{"compound": "glassy SbS (atomic ratio Sb:S = 33:67)", "method": "ML-DFT-HSE06", "remark": "a learned potential made the glass", "estimated gap without tail states [eV]": 2.0}
{"compound": "Sn2Au4SbNb (10-12) surface", "space_group": "P-3m1, trigonal", "method": "ML-DFT-r2SCAN", "surface energy [J/m²]": 0.7}